Approximate values from a learned model for possibly hypothetical materials (not calculations):

With ML-r2SCAN+rVV10, we obtain for Fm-3m ScS(100) on P21 HfZrO4(001) [ferroelectric hafnia (100)] (remark: this method failed a lab check) a work of separation W_sep of 1.51 J m⁻².
With ML-r2SCAN+rVV10, we obtain for PtAl(100) deposited on KI(100) (remark: this method failed a lab check) a work of separation W_sep of 0.49 J m⁻².
With ML-r2SCAN+rVV10, we obtain for SnO2(100) deposited on monoclinic HfO2(10-1) (remark: this method failed a lab check) a work of separation W_sep of 1.75 J m⁻².
With ML-r2SCAN+rVV10, we obtain for Cu3TaS4(100) deposited on Pd3Sn(100) (remark: this method failed a lab check) a work of separation W_sep of 1.72 J m⁻².
With ML-r2SCAN+rVV10, we obtain for Ta3N5(110) deposited on hexagonal MoTe2(0001) (remark: this method failed a lab check) a work of separation W_sep of 0.52 J m⁻².
Calculations on NdPt2(100) deposited on Co2AlSi2(0001), fit 2 with ML-r2SCAN+rVV10 (remark: this method failed a lab check) yield a work of separation W_sep of 3.07 J m⁻².
Calculations on Cu(111) deposited on Na2Se(111) with ML-r2SCAN+rVV10 (remark: this method failed a lab check) yield a work of separation W_sep of 0.55 J m⁻².
Calculations on Rb3AuO(110) deposited on AlAs(110) with ML-r2SCAN+rVV10 (remark: this method failed a lab check) yield a work of separation W_sep of 0.36 J m⁻².
Calculations on P4/nmm LaOCl(001) on Pnma SrV2O6(001) with ML-r2SCAN+rVV10 (remark: this method failed a lab check) yield a work of separation W_sep of 0.47 J m⁻².
With ML-r2SCAN+rVV10, we obtain for Pn-3m Ag2O(110) on P63mc InN(0001)A (remark: this method failed a lab check) a work of separation W_sep of 2.15 J m⁻².
Calculations on Fd-3m LiZn(111) on Fm-3m PbS(111) with ML-r2SCAN+rVV10 (remark: this method failed a lab check) yield a work of separation W_sep of 1.17 J m⁻².
With ML-r2SCAN+rVV10, we obtain for ThN(111) deposited on Ba2Nb5O9(001) (remark: this method failed a lab check) a work of separation W_sep of 2.22 J m⁻².